Predictions of a model fitted to DFT (not first-principles results).

Crystal & Symmetry & Case & Functional & Remark & Result \\
\hline
Mg$_{2}$HgZnS$_{4}$ (magnesium mercury zinc sulfide) & P4$_{2}$/nmc, #137 & zinc-site aluminum (Al$_{Zn}$) & ML-r²SCAN with HSE06 band edges & further charges may be stable & (+1/0) CTL above the VBM 2.61 eV \\
β-Al0.75Ga1.25O3/β-AlIn0.5Ga0.5O3 on β-In0.25Ga1.75O3(010) & - & - & an ML model of a dielectric-dependent hybrid+SOC & this method failed a lab check & VBO (β-Al$_{0.75}$Ga$_{1.25}$O$_{3}$ relative to β-AlIn$_{0.5}$Ga$_{0.5}$O$_{3}$) 0.11 eV \\
Na$_{8}$Y$_{10}$N$_{2}$S$_{17}$ & P$\bar{3}$, #147 & - & ML-DD-r²SCANH with spin-orbit coupling & - & predicted band gap 2.69 eV \\
melt-quenched amorphous As$_{0.05}$Se$_{0.05}$S$_{0.9}$ & - & - & an ML model of a learned potential & - & density 2.19 g/cm3 \\
bismuth(III) selenite (Bi$_{2}$(SeO$_{3}$)$_{3}$) & P2$_{1}$/c, #14 & hydrogen interstitial (H$_{i}$) & ML-r²SCAN with HSE06 band edges & further charges may be stable & (+1/0) CTL above the VBM 2.83 eV \\
AsPRh2N2 & Cmcm & - & ML-DFT (r2SCAN) & without LO-TO splitting & highest Γ-point phonon frequency 1008 cm⁻¹ \\
CdS0.3125Te0.6875/Hg0.375Cd0.625Te on CdTe(001) & - & - & ML-HSE06+SOC & this method failed a lab check & VBO (CdS$_{0.3125}$Te$_{0.6875}$ relative to Hg$_{0.375}$Cd$_{0.625}$Te) -0.27 eV \\
Al2Ti5N3 & R-3m & (0001) surface & ML-DFT (r2SCAN) & - & electron work function 4.54 eV \\